Estimates for ideal, clean interfaces

Calculations on Ti₅Si₃(0001) on Ag₂SiS₃(101̄) with ML-estimated r²SCAN+rVV10 (remark: this method failed a lab check: work of separation) yield a W_sep of 1.7 J/m2. Calculations on LaSe(100) on Co₂FeAl(110) with ML-estimated r²SCAN+rVV10 yield a W_sep of 2 J/m2. With ML-estimated r²SCAN+rVV10, we obtain for I4/mmm WSi2(110) on Fd-3m Si(110) (remark: this method failed a lab check: work of separation) a W_sep of 2.8 J/m2. With ML-estimated r²SCAN+rVV10, we obtain for MnAs(101̄1) on Ni(100) a W_sep of 3.2 J/m2. Calculations on V₃Sb(110) on Al₂TiO₅(010) with ML-estimated r²SCAN+rVV10 (remark: this method failed a lab check: work of separation) yield a W_sep of 2.2 J/m2. Calculations on LaCd(111) on NaHF₂(112̄0) with ML-estimated r²SCAN+rVV10 (remark: this method failed a lab check: work of separation) yield a W_sep of 0.6 J/m2. Calculations on Tm₂O₂S(0001) on P(010) with ML-estimated r²SCAN+rVV10 yield a W_sep of 0.5 J/m2. With ML-estimated r²SCAN+rVV10, we obtain for 1T'-MoTe₂(001) on Ir₄Si₅(100) a W_sep of 1.2 J/m2. With ML-estimated r²SCAN+rVV10, we obtain for Pnma Ni2Si(100) on Fm-3m YH2(111) a W_sep of 2.5 J/m2. Calculations on MnPt(101) on BaPdS₂(110) with ML-estimated r²SCAN+rVV10 (remark: this method failed a lab check: work of separation) yield a W_sep of 1.5 J/m2. With ML-estimated r²SCAN+rVV10, we obtain for Ir₂Si(001) on Ta₂GaC(0001) a W_sep of 5.5 J/m2. With ML-estimated r²SCAN+rVV10, we obtain for Ti₂GaN(0001) on InGaP₂(112) [zincblende (110)] (remark: this method failed a lab check: work of separation) a W_sep of 3.2 J/m2.